A fitted model's guesses for materials that may not exist (not calculations).

Compound  Space group  Method  m*h,∥c [m_0]
LiAgSiS3  C2221  ML-r²SCAN+rVV10  1.71
Cs6 Fr2 Ge3 O12 Se1  Pm  ML-r²SCAN+rVV10  11.7
BaHf4N6  Cmcm  ML-r²SCAN  2.45
Bi2 Ni9 O28 P6 Pd1  P2_1  ML-r²SCAN  9.9
Cl8 Cu2 Li5 Na5 S8  R-3m  ML-r²SCAN  12.7
Al1 Ba2 P1 Si1  P2_1/m  ML-r²SCAN+rVV10  0.94
Ge1 S1 Se3 Zr1  Cmc2_1  ML-r²SCAN+rVV10  0.43
Ca2 I6 Pb1  R-3m  ML-r²SCAN+rVV10  1.80